Crystal & Symmetry & Functional & Static k value \\
\hline
TlO & P4/nmm & ML-r2SCANh & 14.2 \\
Rb$_4$LiRhN$_2$F$_7$ & Fm$\bar{3}$m & ML-r2SCAN and HSE06 & 7.7 \\
MnGaO$_3$ & C2/c & ML-r2SCAN+U and HSE06 & 10.8 \\
KLa2AuO4 & P-3m1 & ML-r²SCAN & 13.4 \\